- Ag1 Cu1 La1 [#189]: ML-r2SCAN average interband ε₂ between 800 and 2500 nm 44.0
- TaSb3S8 [R-3m]: ML-r2SCAN+rVV10 constant-volume specific heat capacity at 298 K 0.346 J/(g K)
- Na1 O2 Sc1 [#15]: ML-r2SCAN polaron mass for electrons 2.57 m0
- C$_{14}$H$_{18}$Cl$_{2}$N$_{2}$Ir [#2]: ML-r2SCAN+rVV10 predicted volume deformation potential of the band gap a$_{V}$ 0.14 eV